Surrogate-model predictions

Crystal & Space group & System & Functional & Remark & Result \\
\hline
monoclinic HfO2 & P21/c & In on Hf's site next to Li on Hf's site & ML-HSE06 hybrid DFT & - & binding energy E_b for n-type limit, E_F = E_c (positive = bound) -0.49 eV \\
low quartz (silicon dioxide) & - & F-Fe pair (F(O)–Fe(i)) & ML-HSE06 hybrid DFT & - & binding energy E_b for neutral pair from neutral constituents (positive = bound) 1.59 eV \\
carbon & Fd-3m & Cr-H pair (Cr(i)–H(i)) & ML-HSE06 hybrid DFT & - & binding energy E_b for (Cr(i)-H(i))• from Cr(i)• + H(i)× (positive = bound) 2.9 eV \\
monoclinic zirconium dioxide & P21/c & Fe-Y pair (Fe(Zr)–Y(Zr)) & estimated HSE06 hybrid DFT & - & binding energy E_b for (Fe(Zr)-Y(Zr))′′′ from Fe(Zr)′′ + Y(Zr)′ (positive = bound) -0.28 eV \\
zinc(II) oxide & - & Al-Zn pair (Al(Zn)–Zn(i)) & ML-estimated HSE06 hybrid DFT & - & binding energy E_b for neutral pair from neutral constituents (positive = bound) -0.68 eV \\
beta-Si3N4 & P63/m & interstitial C next to interstitial Li & surrogate HSE06 hybrid DFT & shallow levels aren't counted & transition level ε(0/-1) measured down from the CBM 2.86 eV \\
gallium(III) nitride & - & S-Y pair (S(N)–Y(Ga)) & ML-estimated HSE06 hybrid DFT & - & binding energy E_b for (S(N)-Y(Ga))• from S(N)• + Y(Ga)× (positive = bound) -0.15 eV \\
4H-silicon carbide & - & Bi-C pair (Bi(Si)–C(Si)) & ML-estimated HSE06 hybrid DFT & shallow levels aren't counted & transition level ε(+1/-1) measured down from the CBM 0.85 eV \\
rutile titania & P42/mnm & C-Ga pair (C(Ti)–Ga(Ti)) & ML-predicted HSE06 hybrid DFT & - & binding energy E_b for (C(Ti)-Ga(Ti))••• from C(Ti)•• + Ga(Ti)• (positive = bound) 0.72 eV \\
aluminum nitride & - & Sc-K pair (Sc(Al)–K(i)) & ML-HSE06 hybrid DFT & shallow levels aren't counted & transition level ε(+1/-1) measured from the VBM 5.24 eV \\
2H-molybdenum disulphide & - & C-Sc pair (C(S)–Sc(Mo)) & estimated HSE06 hybrid DFT & - & binding energy E_b for (C(S)-Sc(Mo))′ from C(S)× + Sc(Mo)′ (positive = bound) 0.49 eV \\
diamond cubic Si & Fd-3m & In on Si's site next to interstitial Mn & ML-predicted HSE06 hybrid DFT & - & binding energy E_b for (In(Si)-Mn(i))• from In(Si)′ + Mn(i)•• (positive = bound) 1.15 eV \\
tetragonal stannous oxide & - & Al-Mn pair (Al(Sn)–Mn(i)) & ML-HSE06 hybrid DFT & - & binding energy E_b for (Al(Sn)-Mn(i))• from Al(Sn)′ + Mn(i)•• (positive = bound) 1.12 eV \\
zinc-blende ZnS & F-43m & Se-C pair (Se(S)–C(i)) & ML-estimated HSE06 hybrid DFT & shallow levels aren't counted & transition level ε(+1/0) measured from the VBM 1.11 eV \\
cadmium telluride & - & W hopping between interstitial positions, neutral & surrogate r2SCAN meta-GGA & - & migration barrier 0.97 eV \\
zinc-blende Si0.5Ge0.5 & - & vacancy-Mn pair (V(Ge)–Mn(i)), ordered arrangement of the alloy atoms & estimated HSE06 hybrid DFT & shallow levels aren't counted & transition level ε(-1/-2) measured from the VBM 1.08 eV \\
rutile stannic oxide & - & Mn hopping between interstitial positions, +4 charge state & ML-estimated r2SCAN meta-GGA & - & migration barrier 1.04 eV \\
β-gallium(III) oxide & - & W hopping between interstitial positions, +2 charge state & estimated r2SCAN meta-GGA & - & migration barrier 1.28 eV \\
wurtzite BeO & P63mc & O on Be's site next to P on O's site & surrogate HSE06 hybrid DFT & shallow levels aren't counted & donor ionization energy (+1/0) 6.56 eV \\
cubic cerium dioxide & - & Sc-Y pair (Sc(Ce)–Y(Ce)) & estimated HSE06 hybrid DFT & shallow levels aren't counted & transition level ε(0/-2) measured from the VBM 1.12 eV \\
orthorhombic disilicon dinitride oxide & - & As hopping between interstitial positions, neutral & ML-estimated HSE06 hybrid DFT & - & migration barrier 0.8 eV \\
gallium(III) arsenide & - & O-Se pair (O(As)–Se(As)) & estimated HSE06 hybrid DFT & shallow levels aren't counted & transition level ε(+2/0) measured from the VBM 0.54 eV \\
ordered Hf0.5Zr0.5O2 & Pc & C-Ta pair (C(O)–Ta(Zr)), ordered arrangement of the alloy atoms & surrogate HSE06 hybrid DFT & shallow levels aren't counted & transition level ε(+3/-1) measured from the VBM 2.83 eV \\
bixbyite scandia & - & Pd hopping between interstitial positions, +3 charge state & ML-r2SCAN meta-GGA & - & migration barrier 1.86 eV \\